1. ZnTlSbTe (No. 160), substitutional Mg on the Tl site, at the chemical potential limit most favorable to the defect: ML-r²SCAN+rVV10 with HSE06 band edges (remark: further charges may be stable) formation energy (E_F = E_g/2) 0.9 eV
2. 2L-ScCl(OH)2: ML-r²SCAN+rVV10 (remark: this method failed a lab check) W_sep 0.63 J/m2
3. monolayer InSe/graphite interface: ML-r²SCAN+rVV10 with HSE06 band edges (remark: this method failed a lab check) electron Schottky barrier 0.4 eV
4. KZnF3 (100) (Pm-3m) with a PbS (111) (Fm-3m) overlayer, fit 2: ML-r²SCAN+rVV10 with HSE06 band edges valence band offset E_v(PbS) − E_v(KZnF3) 3.7 eV
5. Nb2B2Bi (No. 59): ML-r²SCAN G-modulus 41 GPa
6. ErAs on GaN(0001): ML-r²SCAN interface energy E_int 1.3 J/m2
7. BaMg2Bi2 (0001) (P-3m1) on Ga4GeO8 (001) (C2/m): ML-r²SCAN+rVV10 (remark: this method failed a lab check) ideal work of separation 1.3 J/m2
8. CoHfN2 (No. 166): ML-r²SCAN plasma frequency ω_p 2.6 eV
9. SrZr0.25Hf0.75O3/Sr0.5Pb0.5Hf0.25Ti0.75O3 on Sr0.5Pb0.5Hf0.75Sn0.25O3(001): an ML model of a dielectric-dependent hybrid + spin-orbit coupling (remark: this method failed a lab check) conduction band offset E_c(Sr0.5Pb0.5Hf0.25Ti0.75O3) − E_c(SrZr0.25Hf0.75O3) -2.2 eV
10. Al2Se3 (No. 9), vacant Se site, at the chemical potential limit most favorable to the defect: ML-r²SCAN with HSE06 band edges (remark: further charges may be stable) formation energy (E_F = E_g/2) 1.4 eV
11. amorphous Hf42Ba29Si29 oxide: ML-r²SCAN with HSE06's shift (remark: a learned potential made the glass; this method failed a lab check) estimated Tauc band gap 5.8 eV
12. Hf4NiGe4 (No. 62): ML-r²SCAN heat of formation -0.7 eV per atom
13. Na5AlSe4 (No. 61): ML-r²SCAN0 estimated electronic band gap 4.5 eV
14. Sc38.9Al5.8O31.5N23.8 glass: ML-r²SCAN with HSE06's shift (remark: a learned potential made the glass; this method failed a lab check) estimated Tauc band gap 3.5 eV
15. GaSn2Si4As (No. 19), temperature: 300: ML-r²SCAN direction-averaged phonon thermal conductivity of the isotopically pure crystal at 300 K from the Boltzmann transport equation with r2SCAN 29 W/(m K)
16. TeAlO2 (P63/mmc), Al and Te on each other's sites, charge: 0: ML-r²SCAN energy cost of swapping two nearby atoms 4.7 eV